Surrogate-model predictions

Sr (111) deposited on V-terminated SrVO$_{3}$ (001) (cubic perovskite type) by ML-estimated r2SCAN+rVV10 (remark: this method has passed no lab check, and failed one on pairs that react) => ideal work of separation 2.26 J m⁻²
hexagonal Sc$_{5}$Si$_{3}$ (0001) grown on cubic NiAl (110) by ML-estimated r2SCAN+rVV10 => ideal work of separation 2.6 J m⁻²
tetragonal CuAl$_{2}$ (110) grown on trigonal SnS$_{2}$ (0001) by ML-estimated r2SCAN+rVV10 (remark: this method failed a lab check: work of separation) => ideal work of separation 2 J m⁻²
hexagonal Lu (10$\bar{1}$1) grown on monoclinic Pt$_{6}$Si$_{5}$ (001) by ML-estimated r2SCAN+rVV10 => ideal work of separation 4.46 J m⁻²
hexagonal Ti$_{2}$GaN (10$\bar{1}$0) grown on rhombohedral Bi (0001) by ML-estimated r2SCAN+rVV10 => ideal work of separation 1.04 J m⁻²
Im-3m Cr(111) on Fm-3m Co(111) by ML-estimated r2SCAN+rVV10 => ideal work of separation 4.35 J m⁻²
cubic FeNi$_{3}$ (110) grown on rhombohedral TeO$_{3}$ (0001) by ML-estimated r2SCAN+rVV10 (remark: this method failed a lab check: work of separation) => ideal work of separation 4.35 J m⁻²
orthorhombic V$_{2}$C (110) grown on cubic FeRh (110) by ML-estimated r2SCAN+rVV10 => ideal work of separation 4.02 J m⁻²
cubic Cr (110) grown on cubic LaMg$_{2}$ (111) by ML-estimated r2SCAN+rVV10 => ideal work of separation 2.45 J m⁻²
cubic Fe (111) grown on hexagonal Ru (0001) by ML-estimated r2SCAN+rVV10 => ideal work of separation 4.37 J m⁻²
Pd (001) deposited on BeO (10$\bar{1}$0) (wurtzite type) by ML-estimated r2SCAN+rVV10 (remark: this method failed a lab check: a work of adhesion's change between two substrates) => ideal work of separation 0.9 J m⁻²
orthorhombic PdSi (111) grown on cubic ScPt$_{3}$ (110) by ML-estimated r2SCAN+rVV10 => ideal work of separation 4.22 J m⁻²